About these data: all values are estimated by a machine-learned model of the named method and are neither calculated nor measured. Some random noise has been added.

The binding energy (positive if they attract) (between neutral defects) obtained with surrogate HSE06 hybrid DFT for interstitial Au next to interstitial Ta in diamond-cubic Ge (Fd-3m) is about 1.52 eV.
The surrogate HSE06 hybrid DFT binding energy (positive if they attract) (between neutral defects) for a zirconium monovacancy complexed with phosphorus at the zirconium position in zirconium silicate (No. 141) is about 5.9 eV.
Surrogate r2SCAN meta-GGA puts the bulk-to-interface segregation energy for an extra sulfur atom between lattice sites in the interfacial region of a-Sc0.9Al0.1O1.5/Si(001) (remark: an idealized interface; a learned potential made the glass) at -2.7 eV.
Q: What is the surrogate HSE06 hybrid DFT association energy (neutral defects, positive means attraction) for a pair made of a substitutional tungsten impurity at the boron site and tantalum in an interstitial position in cubic BAs? A: 1.7 eV.
The surrogate r2SCAN meta-GGA number for the minimum segregation energy (interface minus semiconductor interior, at the most favourable site) of a-Y0.8Al0.2O1.5 on Si(001) with the Pt_i defect at the interface (remark: an idealized interface; a learned potential made the glass) is -0.80 eV.
Surrogate r2SCAN meta-GGA relaxed interfacial work of separation for Na(110) deposited over 5.3 atoms of chlorine per square nanometre on ZrO2(101) (tetragonal zirconia type) (remark: not checked against measurements): 0.67 J/m^2.
Method: surrogate HSE06 hybrid DFT; property: binding energy (positive if they attract) (between neutral defects); structure: a missing Sb atom next to substitutional Si on the Ga site (VSb–SiGa) in zincblende gallium(III) antimonide; value: 1.3 eV.
The surrogate HSE06 hybrid DFT number for the binding energy (positive if they attract) (between neutral defects) of Mg on Si's site next to interstitial Pd in diamond cubic Si (Fd-3m) is 2.0 eV.
If surrogate HSE06 hybrid DFT is used for Bi on S's site next to Ta on Mo's site in 2H-MoS2 (P63/mmc), the resulting binding energy (positive if they attract) (between neutral defects) is 0.3 eV.
With the surrogate HSE06 hybrid DFT functional, the E_b (positive if bound) for neutral defects for the Br-Se pair (Br(O)–Se(O)) in monoclinic Ga2O3 works out to -0.9 eV.
The surrogate r2SCAN meta-GGA number for the best-site segregation energy of a substitutional carbon atom located at the Si(111)/Pd (fcc) boundary (remark: an idealized interface) is -0.7 eV.
Question: For a single chromium interstitial at the boundary between Si(001) and a film of LaSn3 (remark: an idealized interface), what is the segregation energy (best interface site versus semiconductor bulk, negative values favour pile-up) in surrogate r2SCAN meta-GGA? Answer: -0.90 eV.
We consider a complex of one vacancy and one Zn on adjoining lattice sites in diamond-cubic Ge with the molybdenum interstitial attached (remark: all defects neutral), for which the surrogate HSE06 hybrid DFT interstitial trapping energy is 2.62 eV.
